Learned estimates of DFT results for real and hypothetical materials.

crystal & symmetry & system & theory & remark & result \\
\hline
Ca$_{3}$Mg$_{3}$As$_{2}$P$_{2}$ & P2$_{1}$/c & - & ML-r2SCAN and r2SCAN+rVV10 & - & low-frequency dielectric constant 15.1 \\
LiBeGaAs$_{2}$ & P1 & - & ML-DFT-r2SCAN & - & ΔE$_{f}$ -0.48 eV per atom \\
Rh(111) on CaSnO3(001) (orthorhombic perovskite structure) & - & - & ML-r2SCAN+rVV10 with HSE06 band edges & - & n-SBH 1.06 eV \\
amorphous Si70La16P14 oxide & - & - & ML-r2SCAN+rVV10 & a learned potential made the glass & density (d) 2.98 g/cm^3 \\
Ti$_{2}$RuO$_{5}$ & Cc & - & ML-r2SCAN+U & without LO-TO splitting & maximum zone-center phonon frequency (no LO-TO splitting) 734 1/cm \\
Rh$_{21}$Ge$_{2}$B$_{6}$ & Fm$\bar{3}$m & neutral germanium vacancy, Ge-rich & ML-DFT-r2SCAN & - & ΔE$_{f}$ 2.85 eV \\
K2BaAl4Si4O16 & Iba2 & at 300 K & ML-DFT-r2SCAN & - & lattice thermal conductivity κ$_{pure}$ of isotopically pure material 1.95 W m⁻¹ K⁻¹ \\
CuC$_{10}$N$_{4}$H$_{4}$O$_{4}$Cl$_{2}$ & Pmn2$_{1}$ & - & ML-r2SCAN+rVV10 & without LO-TO splitting & maximum zone-center phonon frequency (no LO-TO splitting) 3345 1/cm \\
Sc2HfRh3 & Cmmm & - & ML-DFT-r2SCAN & - & orientation-averaged linear expansion coefficient α(300 K) 9.5 ×10⁻⁶ K⁻¹ \\
La$_{4}$BiSbN & Cmcm & neutral nitrogen vacancy, N-rich & ML-DFT-r2SCAN & - & ΔE$_{f}$ 3.28 eV \\
Ba3Sr2Ag10Pb5S20 & P-1 & neutral S vacancy, S-rich & ML-DFT-r2SCAN & - & ΔE$_{f}$ 0.45 eV \\
a-(La$_{2}$O$_{3}$)$_{0.339}$(In$_{2}$O$_{3}$)$_{0.235}$(Ga$_{2}$O$_{3}$)$_{0.165}$(ZnO)$_{0.261}$ & - & - & ML-r2SCAN with HSE06's shift & a learned potential made the glass; this method failed a lab check & estimated Tauc-plot optical bandgap 3.49 eV \\
Pm$\bar{3}$m SrTl (100) deposited on P2$_{1}$/c hafnium oxide (10$\bar{1}$) & - & - & ML-r2SCAN+rVV10 with HSE06 band edges & this method failed a lab check & n-SBH 1.10 eV \\
bilayer WLi$_{2}$S$_{4}$ & - & - & ML-r2SCAN+rVV10 & this method failed a lab check & work of separation 0.183 J/m^2 \\
Sr$_{2}$MgB$_{6}$O$_{12}$ & R$\bar{3}$ & interchange of one Sr atom and one Mg atom, charge: 0 & ML-DFT-r2SCAN & - & site-exchange energy for two neighboring atoms 2.02 eV \\
P$\bar{6}$m2 molybdenum phosphide (10$\bar{1}$0) deposited on Pm$\bar{3}$m Ca$_{3}$SnO (110), coincidence cell 2 & - & - & ML-r2SCAN+rVV10 with HSE06 band edges & this method failed a lab check & n-SBH 0.63 eV \\